ML estimates for real and hypothetical materials.

| Formula | Symmetry | Functional | Reflectance (550 nm) [%] |
|---|---|---|---|
| Pd<sub>5</sub>Y<sub>2</sub>As<sub>2</sub> | P4/mmm | ML-r²SCAN | 55.1 |